# Estimates from a network trained on simulations for known or invented materials (not first-principles results)

| Formula | Space group | Case | Functional | Remark | Result |
|---|---|---|---|---|---|
| tetragonal GeSnN₂ (101) surface | I4̄2d | from the bulk band edges | ML-r²SCAN | - | E_vac − E_VBM 4.54 eV |
| InP (001) with a Be₂Fe overlayer | - | - | ML-r2SCAN with HSE06 band edges | this method failed a lab check | Schottky barrier height for electrons 0.23 eV |
| CaHfSn4 | Cmcm | - | ML-r²SCAN | - | predicted E_gap 0.00 eV |
| hexagonal K₂Ca (101̄1) surface | P6₃/mmc | - | ML-r2SCAN+rVV10 | - | work function φ 2.39 eV |
| hexagonal La₃Mg₃Rh₂Pd | P6̄2m | - | ML-r²SCAN | - | bulk elastic modulus 69 GPa |
| triclinic GdMoO₄Br | P1̄ | - | ML-r²SCAN | - | electronic dielectric permittivity εel (r2SCAN meta-GGA) 3.77 |
| crystalline TaVN2 on amorphous HfSiO4 with 2 O/nm² between them | - | - | ML-r²SCAN | a learned potential made the glass | unrelaxed work of separation 2.20 J/m2 |
| triclinic BaBiO₃ | P1̄ | single Bi ↔ Ba site swap, charge: 0 | ML-r²SCAN | - | swap energy ΔE_swap for two nearby atoms 1.18 eV |
| rhombohedral Al₁₀C₃N₆ | R3m | - | ML-r²SCAN | - | electronic dielectric permittivity εel (r2SCAN meta-GGA) 5.46 |
| Si4Ge6Se5S6O4 | P-1 | Ge migration by the interstitial mechanism, charge: 1, path: the easiest | ML-r2SCAN on a learned potential's paths | - | diffusion barrier 0.56 eV |
| monoclinic AlTe (201̄) surface | C2/m | - | ML-r2SCAN+rVV10 | - | E_vac − E_VBM 5.24 eV |
| cubic SnAs₄Se₈ | F4̄3m | single As ↔ Sn site swap, charge: 0 | ML-r2SCAN+rVV10 | - | swap energy ΔE_swap for two nearby atoms 0.60 eV |